These calculated values have been blurred a little, so none is exact

When Al on the Hf sublattice and one Si atom in place of a host Hf atom on neighbouring sites in polar orthorhombic HfO2 is calculated with approximate HSE06, the binding energy (attraction positive) for Al_Hf(-1) + Si_Hf(-2) → Al_Hf–Si_Hf(-3) is 0.17 eV.